Estimated by a model fitted to DFT

TaN in P-6m2, substitutional Ge on the N sublattice diffusing with a N vacancy, WC-type / ML-estimated r2SCAN / migration barrier 5.15 eV
tetragonal ZrO2, vacancy-assisted As on O sites (with V_O), q = -1 / ML-HSE06 / long-range migration barrier 3.68 eV
wurtzite GaN, Cl substituting N and migrating via a N vacancy in the +3 charge state / ML-estimated r2SCAN / diffusion barrier 3.86 eV
tetragonal SrTiO3, F_O + V_O complex, q = +3 / ML-r2SCAN / migration barrier 0.73 eV
SiC in P63mc, vacancy-mediated Fe_C (V_C partner) with charge +1, 4H / ML-estimated r2SCAN / rate-limiting migration barrier 4.87 eV
α-Al2O3, P(Al) diffusing via V(Al), q = -3 / ML-estimated HSE06 / migration energy 2.52 eV
diamond, Nb on C moving with a neighbouring V_C [-1] / ML-predicted HSE06 / activation energy for migration 9.15 eV
Si, vacancy-mediated As_Si (V_Si partner) [-2], diamond-cubic / ML-predicted HSE06 / hopping barrier for long-range diffusion 1.11 eV
ZnO in P63mc, interstitial C atom [-2], wurtzite / ML-estimated r2SCAN / long-range migration barrier 1.4 eV
β-Ga2O3, substitutional Sr on the Ga sublattice diffusing with a Ga vacancy carrying total charge -4 / surrogate r2SCAN / diffusion barrier 2.37 eV
wurtzite BeO, Ga_Be–V_Be pair with charge -1 / ML-estimated r2SCAN / activation energy for migration 2.02 eV
tin monoxide in P4/nmm, diffusion of interstitial vanadium, tetragonal, q=+2 / ML-estimated HSE06 hybrid DFT / migration barrier 1.11 eV
HfO2, In(i) with charge +1, polar orthorhombic / ML-predicted HSE06 / migration barrier 1.7 eV
GaAs in F-43m, migration of interstitial Si, zinc-blende, charge +4 / ML-r2SCAN / kinetic barrier to long-range diffusion 1.75 eV
YF3 in Pnma, N_F–V_F complex in the -3 charge state, orthorhombic / ML-estimated r2SCAN / migration barrier 1.87 eV
CdTe, B_Cd–V_Cd pair, q = -1, zinc-blende / estimated HSE06 / migration barrier 2.09 eV
CaF2, As(F) diffusing via V(F) [-1], fluorite-type / ML-r2SCAN / migration barrier 2.28 eV
HfSiO4 in I41/amd, interstitially diffusing Re in the +2 charge state, zircon-type / ML-estimated r2SCAN / migration barrier 1.3 eV
TiSi2, F substituting Si and migrating via a Si vacancy, C54 / ML-predicted r2SCAN / migration energy 1.2 eV